Surrogate-model predictions

| Crystal | Space group | System | Method | Remark | Result |
|---|---|---|---|---|---|
| monoclinic ZrO2 | P21/c | N interstitial directly beside N occupying one O site | estimated HSE06 | shallow levels aren't counted | +1/0 thermodynamic level (from VBM) 2.43 eV |
| wurtzite GaN | - | Ca substituting for Ga beside C in place of one Ga atom | ML-estimated HSE06 | shallow levels aren't counted | ε(+1/0) − E_V 0.83 eV |
| β-Si3N4 | - | interstitial Cr as a nearest neighbour of C substituting for Si | ML-predicted HSE06 | shallow levels aren't counted | 0/-1 thermodynamic level (from VBM) 3.31 eV |
| wurtzite AlN | P63mc | Ga substituting for Al next to Te substituting for N | ML-estimated HSE06 | shallow levels aren't counted | transition level above valence band (+3/+2) 0.3 eV |
| zinc-blende GaAs | - | extra Fe atom between lattice sites next to one Mg atom in place of a host Ga atom | ML-predicted HSE06 | shallow levels aren't counted | (0/-1) level measured from the valence band maximum 1.09 eV |
| fluorite CeO2 | - | Ge on Ce's site next to interstitial Mn | ML-predicted HSE06 | shallow levels aren't counted | +3/+2 ionization level above the VBM 2.01 eV |
| monoclinic HfO2 | P21/c | P on Hf's site next to interstitial F | surrogate HSE06 | shallow levels aren't counted | E(+2/+1) − E_VBM 0.29 eV |
| Hf0.5Zr0.5O2 in hafnia's polar orthorhombic form, with Hf and Zr in alternate (001) planes | - | nearest-neighbor pair of interstitial Co and Al replacing a Zr atom | surrogate HSE06 | shallow levels aren't counted | transition level above valence band (+3/+2) 1.06 eV |
| alpha-Al2O3 | - | complex of a C_Al substitution and a Li_Al substitution | estimated HSE06 | shallow levels aren't counted | thermodynamic +3/+2 level above the valence band 0.19 eV |
| Si2N2O | Cmc21 | interstitial F next to interstitial vanadium (V, which isn't a vacancy) | surrogate HSE | shallow levels aren't counted | trap level E_t − E_v (2+/+) 1.15 eV |
| zinc-blende BAs | - | B monovacancy and a single Ta atom replacing B on neighbouring sites | surrogate HSE06 | shallow levels aren't counted | transition level above valence band (+1/0) 0.38 eV |
| hexagonal La2O3 | P-3m1 | N at a site normally held by O immediately neighbouring the Ga_La substitutional defect | ML-estimated HSE06 | shallow levels aren't counted | thermodynamic charge transition level (+4/+3) from the valence band 1.77 eV |
| 3C-SiC | - | chlorine at a silicon site next to a tin atom occupying a silicon site | surrogate HSE06 | shallow levels aren't counted | transition level above valence band (+2/+1) 1.07 eV |
| h-BN | P63/mmc | first-neighbour pair formed by B substituting for N and the Mn_i defect | ML-estimated HSE06 | shallow levels aren't counted | transition level for +2/+1 relative to the VBM 0.65 eV |
| wurtzite ZnO | P63mc | vacancy on the Zn site next to interstitial Cl | ML-estimated HSE06 | shallow levels aren't counted | (0/-1) level measured from the valence band maximum 0.88 eV |
| rock-salt MgO | - | vacancy on the O sublattice paired with In at a site normally held by Mg at nearest-neighbour distance | ML-predicted HSE06 | shallow levels aren't counted | +3/+2 thermodynamic level (from VBM) 1.79 eV |